At the ML-r2SCAN with HSE06 band edges level, interstitial N in C18H13NO (C2/c) (in the growth that favours it most) (remark: further charges may be stable) shows a formation energy with Fermi level in mid gap of 2.96 eV.

At the ML-r2SCAN+rVV10 with HSE06 band edges level, Li on Cd's site in Ag2CdGeTe3Se (Cm) (in the growth that favours it most) (remark: further charges may be stable) shows a formation energy with Fermi level in mid gap of 0.22 eV.

At the ML model of the study of a defect (r2SCAN, against HSE06's band edges) level, the H interstitial in yttrium orthosilicate (Y2SiO5) (C2/c) (remark: further charges may be stable) shows a defect's formation energy in mid-gap, under the growth that favours it of 1.01 eV.

At the ML model of the study of a defect (r2SCAN, against HSE06's band edges) level, a native Bi interstitial in YBiO3 (R3c) (remark: further charges may be stable) shows a defect's formation energy in mid-gap, under the growth that favours it of 3.96 eV.

At the ML-r2SCAN with HSE06 band edges level, Ti incorporated on the Cu sublattice in CdCu2SiTeSe3 (Cm) (in the growth that favours it most) (remark: further charges may be stable) shows a formation energy with Fermi level in mid gap of 2.33 eV.

According to an ML model of the study of a defect (r2SCAN, against HSE06's band edges), interstitial N in Sc4C3 (R-3m) (remark: further charges may be stable) has a defect's formation energy in mid-gap, under the growth that favours it of 2.24 eV.

At the ML-r2SCAN with HSE06 band edges level, a vacancy on the P sublattice in Cs2ScH2P2O6Cl (P-3m1) (in the growth that favours it most) (remark: further charges may be stable) shows a formation energy with Fermi level in mid gap of 5.52 eV.

According to ML-r2SCAN with HSE06 band edges, Si incorporated on the Ga sublattice in GaZn2CuSe4 (I-42m) (in the growth that favours it most) (remark: further charges may be stable) has a formation energy with Fermi level in mid gap of 0.46 eV.

According to an ML model of the study of a defect (r2SCAN, against HSE06's band edges), interstitial H in Cu2CdGeSe4 (I-42m) (remark: further charges may be stable) has a defect's formation energy in mid-gap, under the growth that favours it of 1.53 eV.

According to ML-r2SCAN with HSE06 band edges, interstitial Li in HfO2 (Pca21) (in the growth that favours it most) (remark: further charges may be stable) has a formation energy with Fermi level in mid gap of 0.13 eV.

According to ML-r2SCAN+rVV10 with HSE06 band edges, Se incorporated on the As sublattice in arsenic trisulfide (As2S3) (P-1) (in the growth that favours it most) (remark: further charges may be stable) has a formation energy with Fermi level in mid gap of 1.17 eV.

At the ML-r2SCAN with HSE06 band edges level, a native Mg interstitial in Al2Mg2O5 (Fmmm) (in the growth that favours it most) (remark: further charges may be stable) shows a formation energy with Fermi level in mid gap of 0.95 eV.

At the ML-r2SCAN+rVV10 with HSE06 band edges level, a vacancy on the Te sublattice in Cd4Te3O (Pmn2_1) (in the growth that favours it most) (remark: further charges may be stable) shows a formation energy with Fermi level in mid gap of 0.75 eV.

According to ML-r2SCAN+rVV10 with HSE06 band edges, Ba incorporated on the Cs sublattice in Ir5CsS8 (C2/m) (in the growth that favours it most) (remark: further charges may be stable) has a formation energy with Fermi level in mid gap of 0.98 eV.

At the ML-r2SCAN+rVV10 with HSE06 band edges level, Sr incorporated on the Ag sublattice in GaMgAgSe3 (Cm) (in the growth that favours it most) (remark: further charges may be stable) shows a formation energy with Fermi level in mid gap of 1.61 eV.

According to ML-r2SCAN with HSE06 band edges, As vacancy in BeGeAs2 (I-42d) (in the growth that favours it most) (remark: further charges may be stable) has a formation energy with Fermi level in mid gap of 2.12 eV.

According to ML-r2SCAN+rVV10 with HSE06 band edges, Cd vacancy in MgCd3Se4 (P-43m) (in the growth that favours it most) (remark: further charges may be stable) has a formation energy with Fermi level in mid gap of 1.92 eV.

According to an ML model of the study of a defect (r2SCAN, against HSE06's band edges), Ga incorporated on the Ge sublattice in CdAg2GeS4 (Pna2_1) (remark: further charges may be stable) has a defect's formation energy in mid-gap, under the growth that favours it of 0.29 eV.

According to ML-r2SCAN with HSE06 band edges, Si on Al's site in Sc2GaAlTe6 (Pmn21) (in the growth that favours it most) (remark: further charges may be stable) has a formation energy with Fermi level in mid gap of 0.69 eV.

At the ML model of the study of a defect (r2SCAN+rVV10, against HSE06's band edges) level, N incorporated on the S sublattice in ordered AgGaTe1.5S0.5 (C2) (remark: further charges may be stable) shows a defect's formation energy in mid-gap, under the growth that favours it of 2.04 eV.

According to ML-r2SCAN with HSE06 band edges, a vacancy on the O sublattice in TaAuO3 (C2/m) (in the growth that favours it most) (remark: further charges may be stable) has a formation energy with Fermi level in mid gap of 3.41 eV.

According to ML-r2SCAN with HSE06 band edges, a native C interstitial in C8H4Br3N (P2_1/c) (in the growth that favours it most) (remark: further charges may be stable) has a formation energy with Fermi level in mid gap of 3.19 eV.

According to ML-r2SCAN with HSE06 band edges, Te incorporated on the Ga sublattice in GaBeCuSe3 (Cm) (in the growth that favours it most) (remark: further charges may be stable) has a formation energy with Fermi level in mid gap of 2.06 eV.

At the ML-r2SCAN with HSE06 band edges level, a Sn antisite on the Mn site in WSnMn6Se8 (F-43m) (in the growth that favours it most) (remark: further charges may be stable) shows a formation energy with Fermi level in mid gap of 0.59 eV.

At the ML-r2SCAN with HSE06 band edges level, the H interstitial in SnAuSc (F-43m) (in the growth that favours it most) (remark: further charges may be stable) shows a formation energy with Fermi level in mid gap of 1.70 eV.

According to ML-r2SCAN with HSE06 band edges, Fe incorporated on the Ge sublattice in ordered Ge0.5Si0.5 (F-43m) (in the growth that favours it most) (remark: further charges may be stable) has a formation energy with Fermi level in mid gap of 2.61 eV.

According to an ML model of the study of a defect (r2SCAN, against HSE06's band edges), the Na interstitial in orthorhombic bismuth tantalate (remark: further charges may be stable) has a defect's formation energy in mid-gap, under the growth that favours it of 1.35 eV.

According to ML-r2SCAN+rVV10 with HSE06 band edges, Co on Mg's site in Mg2CdTe3 (Cc) (in the growth that favours it most) (remark: further charges may be stable) has a formation energy with Fermi level in mid gap of 0.50 eV.

At the ML-r2SCAN with HSE06 band edges level, K incorporated on the Sr sublattice in Sr2Sc2B4O11 (C2/c) (in the growth that favours it most) (remark: further charges may be stable) shows a formation energy with Fermi level in mid gap of -0.04 eV.

According to ML-r2SCAN with HSE06 band edges, Mg incorporated on the Na sublattice in moskvinite-(Y) (YNa2KSi6O15) (in the growth that favours it most) (remark: further charges may be stable) has a formation energy with Fermi level in mid gap of -0.59 eV.

At the ML-r2SCAN+rVV10 with HSE06 band edges level, a vacancy on the B sublattice in Si2B11P (Cm) (in the growth that favours it most) (remark: further charges may be stable) shows a formation energy with Fermi level in mid gap of 3.98 eV.

At the ML-r2SCAN with HSE06 band edges level, Al on Be's site in LiBeP (P4/nmm) (in the growth that favours it most) (remark: further charges may be stable) shows a formation energy with Fermi level in mid gap of 0.88 eV.